Estimated by a model fitted to DFT

{"formula": "B3 aluminium arsenide", "case": "Cl incorporated on the As sublattice neighboring O incorporated on the As sublattice", "xc": "ML-HSE06", "remark": "shallow levels aren't counted", "(+3/+1) charge transition level above the VBM [eV]": 0.52}
{"formula": "monoclinic HfO2", "sg": "P21/c", "case": "F on O's site next to I on O's site", "xc": "ML-predicted HSE06", "binding energy of the complex (positive = bound) for F_O⁺¹ + I_O⁻¹ → (F_O-I_O)⁰ [eV]": 0.94}
{"formula": "zinc-blende gallium monoarsenide", "case": "Li interstitial defect neighboring a N interstitial defect", "xc": "ML-predicted HSE06", "binding energy of the complex (positive = bound) for Liᵢ⁺¹ + Nᵢ⁰ → (Liᵢ-Nᵢ)⁺¹ [eV]": 0.38}
{"formula": "quartz (silicon(IV) oxide)", "sg": "P3₂21, #154", "case": "N incorporated on the O sublattice neighboring Y incorporated on the Si sublattice", "xc": "ML-predicted HSE06", "binding energy of the complex (positive = bound) for neutral defects [eV]": 1.69}
{"formula": "cubic diamond (carbon)", "case": "Cl substitutional neighboring a P substitutional", "xc": "estimated HSE06", "binding energy of the complex (positive = bound) for Fermi energy at the valence band edge [eV]": -3.25}
{"formula": "zirconium oxide", "sg": "P2₁/c, #14", "case": "diffusion of interstitial vanadium, monoclinic, q=+3", "xc": "ML-predicted r2SCAN", "migration barrier [eV]": 2.43}
{"formula": "beta-trisilicon tetranitride", "sg": "P6₃/m, #176", "case": "La incorporated on the Si sublattice neighboring Zr incorporated on the Si sublattice", "xc": "ML-predicted HSE06", "binding energy of the complex (positive = bound) for La_Si⁻¹ + Zr_Si⁰ → (La_Si-Zr_Si)⁻¹ [eV]": 0.2}
{"formula": "diamond cubic Si", "sg": "Fd-3m", "case": "P on Si's site next to interstitial Cu", "xc": "ML-estimated HSE06", "remark": "shallow levels aren't counted", "(+1/0) charge transition level above the VBM [eV]": 0.74}
{"formula": "zinc-blende gallium monophosphide", "case": "N incorporated on the P sublattice neighboring Zr incorporated on the Ga sublattice", "xc": "estimated HSE06", "remark": "shallow levels aren't counted", "(0/−1) charge transition level above the VBM [eV]": 1.95}
{"formula": "magnesium monoxide", "sg": "Fm-3m, #225", "case": "diffusion of interstitial Te, rock-salt, q=0", "xc": "surrogate r2SCAN", "migration barrier [eV]": 1.02}
{"formula": "tungsten(IV) selenide", "sg": "P6₃/mmc, #194", "case": "diffusion of interstitial Pd, bulk 2H, q=0", "xc": "estimated r2SCAN", "migration barrier [eV]": 1.03}
{"formula": "wurtzite AlN", "sg": "P63mc", "case": "Mn on Al's site next to Si on N's site", "xc": "ML-predicted HSE06", "remark": "shallow levels aren't counted", "(0/−1) charge transition level below the CBM [eV]": 2.7}
{"formula": "anatase titanium(IV) oxide", "sg": "I4₁/amd, #141", "case": "Mo incorporated on the Ti sublattice neighboring a C interstitial defect", "xc": "surrogate HSE06", "binding energy of the complex (positive = bound) for Fermi energy at mid-gap [eV]": -0.67}
{"formula": "fluorite cerium(IV) oxide", "case": "Ca incorporated on the Ce sublattice neighboring I incorporated on the O sublattice", "xc": "ML-estimated HSE06", "remark": "shallow levels aren't counted", "(−1/−3) charge transition level above the VBM [eV]": 3.52}
{"formula": "wurtzite BeO", "sg": "P63mc", "case": "Si on Be's site next to Zr on Be's site", "xc": "ML-HSE06", "binding energy of the complex (positive = bound) for Fermi energy at the conduction band edge [eV]": 0.87}
{"formula": "α-quartz germanium oxide", "case": "Cd incorporated on the Ge sublattice neighboring Cu incorporated on the Ge sublattice", "xc": "estimated HSE06", "binding energy of the complex (positive = bound) for neutral defects [eV]": 1.56}